Estimated by a model fitted to DFT

ML-estimated r2SCAN+rVV10 gives P-4m2 InGaAs2(100) [zincblende (110)] on F-43m CuI(100) a work of separation (WoS) of 0.39 J/m^2.
ML-estimated r2SCAN+rVV10 predicts that hexagonal Co(0001) covered by rhombohedral B13C2(01-12) has a work of separation (WoS) of 4.19 J/m^2.
ML-estimated r2SCAN+rVV10 predicts that Pbam Ru5Si3(110) on Pm-3m RbAu(110) (remark: this method failed a lab check: work of separation) has a work of separation (WoS) of 1.53 J/m^2.
ML-estimated r2SCAN+rVV10 gives orthorhombic Na2PtO2(011) covered by hexagonal ScB2(0001) (remark: this method failed a lab check: work of separation) a work of separation (WoS) of 1.08 J/m^2.
ML-estimated r2SCAN+rVV10 gives antifluorite K2Te(111) covered by rhombohedral Sb(0001) (remark: this method failed a lab check: work of separation) a work of separation (WoS) of 0.2 J/m^2.
ML-estimated r2SCAN+rVV10 predicts that WC-type ZrTe(10-11) covered by α-Pt2Si(101) has a work of separation (WoS) of 2.9 J/m^2.
ML-estimated r2SCAN+rVV10 predicts that tetragonal NbP(103) covered by tetragonal Ta5Si3(211) has a work of separation (WoS) of 3.47 J/m^2.
ML-estimated r2SCAN+rVV10 predicts that Al(111) on ZrO2(210) (polar orthorhombic hafnia structure) (remark: this method failed a lab check: a work of adhesion's change between two substrates) has an interfacial cleavage energy of 1.29 J/m^2.
ML-estimated r2SCAN+rVV10 gives cubic AlP(110) covered by monoclinic NbAs2(001) (remark: this method failed a lab check: work of separation) a work of separation (WoS) of 1.8 J/m^2.
ML-estimated r2SCAN+rVV10 gives trigonal Sc2C(0001) covered by cubic NbN(100) a work of separation (WoS) of 2.53 J/m^2.
ML-estimated r2SCAN+rVV10 predicts that CrB-type TaB(010) covered by hexagonal BaAg5(11-21) has a work of separation (WoS) of 2.76 J/m^2.
ML-estimated r2SCAN+rVV10 predicts that cubic CaSe(100) covered by delafossite CuCrO2(01-12) has a work of separation (WoS) of 0.63 J/m^2.